Surrogate-model predictions

| Crystal | Method | Remark | Ideal work of separation (W_sep) [J/m2] |
|---|---|---|---|
| cubic LaNi2(111)/hexagonal BN(0001) stack | estimated r2SCAN+rVV10 | this method failed a lab check: work of separation | 0.7 |